Estimates from a network trained on simulations for known or invented materials (not first-principles results):

We ran ML-PBEsol+U on Co<sub>2</sub>Cu<sub>3</sub>O<sub>20</sub>Pr<sub>4</sub>S<sub>3</sub> (space group R3) and found that its total (electronic + ionic) dielectric constant is 15.7. When AgAs<sub>3</sub>Ba<sub>7</sub>F<sub>26</sub> (space group P-1) is calculated with ML-r2SCAN and HSE06, the total (electronic + ionic) dielectric constant is 10.9.